Neural-network predictions for possibly hypothetical materials (not simulated directly).

ML-r2SCAN gives monoclinic Ni₁₄Ir₂Pt₈Rh₁₃ [Cm, No. 8] a lowest plasmon energy of 17.7 eV.
ML-r2SCAN predicts that monoclinic CaLa₂HfAs₄ [P2/m, No. 10] has a lowest plasmon energy of 14.3 eV.
ML-r2SCAN predicts that LaVSn [R3m] has a lowest plasmon energy of 13.1 eV.
ML-r2SCAN gives hexagonal Zr₃FeGa₃Si₂ [P6̄2m, No. 189] a lowest plasmon energy of 17.1 eV.
ML-r2SCAN predicts that La10P3Se3 [P-6] has a lowest plasmon energy of 12.4 eV.
ML-r2SCAN gives Zn2Cu5 [R-3m] a lowest plasmon energy of 10.8 eV.
ML-r2SCAN gives TiSe2As [Fm-3m] a lowest plasmon energy of 17.5 eV.
ML-r2SCAN gives tetragonal Ta₃Co₄Rh₂C [P4/mbm, No. 127] a lowest plasmon energy of 15.8 eV.
ML-r2SCAN predicts that ScRu3Si2 [P6/mmm] has a lowest plasmon energy of 20.3 eV.
ML-r2SCAN predicts that monoclinic Li₂Ga₃Sn₂Au₅ [C2/m, No. 12] has a lowest plasmon energy of 11.7 eV.
ML-r2SCAN gives P3GaN [Cmcm] a lowest plasmon energy of 15.7 eV.
ML-r2SCAN predicts that orthorhombic PaZn₈CoAg₄ [Pmm2, No. 25] has a lowest plasmon energy of 11.7 eV.
ML-r2SCAN+rVV10 gives orthorhombic VCo₃Sb₄S₄ [Pmm2, No. 25] a lowest plasmon energy of 20.5 eV.
ML-r2SCAN predicts that orthorhombic Au₂NiIr₂ [Cmmm, No. 65] has a lowest plasmon energy of 19.8 eV.
ML-r2SCAN predicts that tetragonal Ti₃Cr₃SiSnN₄ [I4/mmm, No. 139] has a lowest plasmon energy of 15.8 eV.
ML-r2SCAN predicts that tetragonal RePt₁₂W₂ [I4/m, No. 87] has a lowest plasmon energy of 21.6 eV.
ML-r2SCAN gives monoclinic Tb₂Er₃Mn₃AlPt [C2/m, No. 12] a lowest plasmon energy of 13.7 eV.
ML-r2SCAN predicts that hexagonal HoPd₄B [P6/mmm, No. 191] has a lowest plasmon energy of 10.2 eV.
ML-r2SCAN gives orthorhombic Sr₃Rh₄Si₄ [Pmmm, No. 47] a lowest plasmon energy of 14.3 eV.
ML-r2SCAN gives rhombohedral SrZn₂Ge₈Rh₁₀ [R3̄m, No. 166] a lowest plasmon energy of 18.1 eV.
ML-r2SCAN predicts that monoclinic Y₆AsTe₅ [C2/m, No. 12] has a lowest plasmon energy of 16.0 eV.
ML-r2SCAN gives orthorhombic Y₃Ga₃Ge₂ [Cmcm, No. 63] a lowest plasmon energy of 14.6 eV.
ML-r2SCAN gives SrSi3Al [I4mm] a lowest plasmon energy of 14.5 eV.
ML-r2SCAN gives tetragonal Cr₂MnZnH [P4/mmm, No. 123] a lowest plasmon energy of 14.5 eV.